Machine-learning estimates, not calculations

P63/mmc Hf(0001) on P-6c2 BaTiSi3O9(0001); estimated r2SCAN+rVV10 (remark: this method failed a lab check: work of separation); work of separation 2.73 J/m²